These calculated values have been blurred a little, so none is exact

When As on Ge's site next to As on Ge's site in rutile GeO2 is calculated with approximate HSE06, the binding energy (positive if they attract) (between neutral defects) is 0.04 eV.
We ran approximate HSE06 on Si on Hf's site next to interstitial Cu in monoclinic HfO2 and found that its fixed-charge binding energy (q = +2) is 1.1 eV.
When a Ge_Si substitution paired with a C_i interstitial in 4H-SiC (space group P63mc) is calculated with approximate HSE06, the binding energy for Ge_Si(0) + C_i(+2) → Ge_Si–C_i(+2) is 0.09 eV.
When the La-on-Hf substitution and the Si-on-Hf substitution side by side in hafnon, HfSiO4 is calculated with approximate HSE06, the fixed-charge binding energy (q = -3) is -0.46 eV.
We ran approximate HSE06 on a sulfur atom occupying a silicon site beside a nitrogen atom occupying a silicon site in silicon and found that its binding energy (positive if they attract) (N_Si(0) + S_Si(+1) → N_Si–S_Si(+1)) is 2.47 eV.
When a vacancy on the N sublattice next to B on the Si sublattice in beta-Si3N4 is calculated with approximate HSE06, the complex binding energy for total charge 0 is 2.99 eV.
When zirconium at a silicon site beside arsenic in place of one silicon atom in alpha-quartz SiO2 (space group P3221) is calculated with approximate HSE06, the binding energy (attraction positive) for As_Si(+1) + Zr_Si(0) → As_Si–Zr_Si(+1) is -0.01 eV.
When C substituting for O next to In on the Ga site in beta-Ga2O3 (space group C2/m) is calculated with approximate HSE06, the binding energy (positive if they attract) (C_O(-2) + In_Ga(0) → C_O–In_Ga(-2)) is 0.24 eV.